Estimates, from a fitted model

Each compound, then its ML-estimated fundamental band gap [eV]
Rb2Nb0.6V0.4AgS4: 1.9
Al0.53In0.47As: 1.6
Fe0.8SZn0.2: 1.2
Na7 Se8 Tm3: 2.7
Cu2 K2 S4 Zr1: 1.9
As1 H3 O4: 5.6
Ni1 O4 Tb2: 3.2
Be6 Ga6 Se16 Sr1 (P-6, #174): 2.8
Tl3Zn2In3S8: 2.5
Br3 Ga1 O9: 4.8
Ag1 Pr1 Se2: 1.6
Ga1 S4 Sc1 Sn1: 1.8
Pb0.52Sn0.48S: 1.1
Bi2 Ce8 H1 K1 S16: 1.6
O8 Ti3 Zn2: 3.3
Co0.94Ni0.06Sb3: 0.26